Estimates for ideal, clean interfaces

## platinum(110) covered by bismuth(0001)
surrogate r²SCAN+rVV10 results
interfacial work of separation: 2.63 J/m2

## gold(111) on tetragonal zirconia-structured zirconia(101)
surrogate r²SCAN+rVV10 results
remark: this method failed a lab check: a work of adhesion's change between two substrates
interfacial work of separation: 0.65 J/m2

## silver(001) on BaO-terminated barium zirconate (001)
surrogate r²SCAN+rVV10 results
remark: this method failed a lab check: a work of adhesion's change between two substrates
interfacial work of separation: 0.61 J/m2

## La₄Ti₃O₁₂(011̄2) covered by ErMg(110)
surrogate r²SCAN+rVV10 results
remark: this method failed a lab check: work of separation
interfacial work of separation: 1.77 J/m2

## P-6m2 NbN(10-10) on P6/mmm YbSi2(11-21)
surrogate r²SCAN+rVV10 results
interfacial work of separation: 1.65 J/m2

## Ir(111) on Al-ended V2AlC(0001) (211 MAX structure)
surrogate r²SCAN+rVV10 results
remark: this method has passed no lab check, and failed one on pairs that react
interfacial work of separation: 5.01 J/m2

## Pm-3m HfRu(110) on Fm-3m Co(110)
surrogate r²SCAN+rVV10 results
interfacial work of separation: 3.87 J/m2

## aluminum niobate (110) covered by pentatitanium trisilicide (101̄0)
surrogate r²SCAN+rVV10 results
remark: this method failed a lab check: work of separation
interfacial work of separation: 2.54 J/m2

## NbRu(110) covered by titanium carbide (100)
surrogate r²SCAN+rVV10 results
interfacial work of separation: 3.72 J/m2

## P42/mnm FeF2(110) on C2/m CuNbO3(110)
surrogate r²SCAN+rVV10 results
interfacial work of separation: 1.26 J/m2

## BaAg₅(112̄1) covered by niobium monoboride (010)
surrogate r²SCAN+rVV10 results
interfacial work of separation: 2.52 J/m2

## tungsten(110) on zirconium monosilicide (210)
surrogate r²SCAN+rVV10 results
remark: this method has passed no lab check, and failed one on pairs that react
interfacial work of separation: 4.05 J/m2

## I4/mmm TiAl3(101) on Pa-3 RuTe2(100)
surrogate r²SCAN+rVV10 results
remark: this method failed a lab check: work of separation
interfacial work of separation: 2.25 J/m2

## iridium(001) on anatase-structured titanium dioxide (001)
surrogate r²SCAN+rVV10 results
remark: this method failed a lab check: a work of adhesion's change between two substrates
interfacial work of separation: 1.77 J/m2

## calcium(111) on Zr-terminated zirconium diboride (0001)
surrogate r²SCAN+rVV10 results
remark: this method has passed no lab check, and failed one on pairs that react
interfacial work of separation: 2.17 J/m2

## Fm-3m Pd(110) on R-3m PtTe(0001)
surrogate r²SCAN+rVV10 results
interfacial work of separation: 2.17 J/m2

## scandium nitride (100) covered by zirconium tritelluride (001)
surrogate r²SCAN+rVV10 results
remark: this method failed a lab check: work of separation
interfacial work of separation: 0.56 J/m2

## P63/mmc Ta2AlC(0001) on I41/amd WB(001)
surrogate r²SCAN+rVV10 results
interfacial work of separation: 5.86 J/m2

## aluminum fluoride (011̄2) covered by Sb₂TeSe₂(0001)
surrogate r²SCAN+rVV10 results
interfacial work of separation: 0.21 J/m2

## CaZn₂As₂(101̄1) covered by lanthanum oxyselenide (011̄1)
surrogate r²SCAN+rVV10 results
interfacial work of separation: 1.1 J/m2

## barium peroxide (001) covered by tantalum hemicarbide (0001)
surrogate r²SCAN+rVV10 results
remark: this method failed a lab check: work of separation
interfacial work of separation: 5.88 J/m2

## tantalum diantimonide (101̄) covered by osmium(0001)
surrogate r²SCAN+rVV10 results
interfacial work of separation: 2.5 J/m2

## copper indium sulfide (101) covered by LiRhO₂(0001)
surrogate r²SCAN+rVV10 results
interfacial work of separation: 0.44 J/m2

## tungsten carbide (101̄0) covered by molybdenum mononitride (101̄1)
surrogate r²SCAN+rVV10 results
interfacial work of separation: 4.3 J/m2